We used a machine-learned model to estimate what the named method would give for every value below; these are not calculations or measurements. Some random noise has been added.

What does ML-estimated r2SCAN+rVV10 give for the relaxed work of separation (cost per unit area of detaching the film, with the impurity on the more favourable face) of the Al3Sc(111)/SiC(11-20) (4H structure) stack with Cr at 4.7 atoms per nm² between the layers (remark: this method failed its lab check)? 2.9 J/m².
Property: relaxed separation work (lower of the values for leaving the impurity on the film or on the substrate); system: lithium niobate-type LiTaO3(10-10) covered first with F impurities at 6.4e14 cm⁻² and then with Sn(100) (remark: this method failed a lab check: a work of adhesion's change between two substrates); ML-estimated r2SCAN+rVV10 value: about 1.1 J/m².
For the neutral binding energy (referenced to the two isolated neutral defects, positive if pairing is favoured) of Ag at an interstitial site next to the O-on-Si substitution in Si (Fd-3m), ML-estimated HSE06 yields 2.3 eV.
Result for a pair of adjacent defects in germanium comprising an extra Ag atom between lattice sites and interstitial Au, ML-estimated HSE06 level, binding energy (neutral pair relative to its separate neutral parts, positive if bound): 1.20 eV.
ML-estimated HSE06 sequential binding energy (energy with which the preformed neutral cluster holds one further neutral interstitial) for S at an interstitial site added to a complex of one vacancy and two Sb on adjoining lattice sites in Ge (Fd-3m): 2.2 eV.
According to ML-estimated HSE06, the pairing energy (isolated neutral defects minus neutral pair, positive if bound) for the 1NN complex of a single C atom replacing Se with the Si-on-W substitution in monolayer WSe2 equals about 1.6 eV.
[ML-estimated HSE06] The pair binding energy (neutral charge states, negative if unbound) for the Sb-on-N substitution and a single Sr atom replacing Ga on neighbouring sites in wurtzite GaN is about 0.3 eV.
The ML-estimated HSE06 functional places the association energy (energy released on pairing, with all species neutral) for a pair of adjacent defects in SiGe, ordered as zinc blende (the real alloy is random) comprising In at a site normally held by Ge and Nb substituting for Ge at about 1.5 eV.
The ML-estimated r2SCAN functional places the best-site segregation energy (interface minus semiconductor interior) for Be occupying one Si site at the RhIn/Si(001) interface (remark: an idealized interface) at -1.90 eV.
Within the ML-estimated HSE06 approximation, the binding energy (drop in energy from two distant neutral defects to one neutral pair) for the nearest-neighbour configuration of Pt at an interstitial site and a single P atom replacing Ge in Ge (Fd-3m) takes the value about 0.8 eV.
The short answer is that the ML-estimated HSE06 trap binding energy (last interstitial only, all species neutral, positive if trapped) for the complex formed when a single Ni interstitial joins the ZnV cluster in silicon is 3.2 eV.
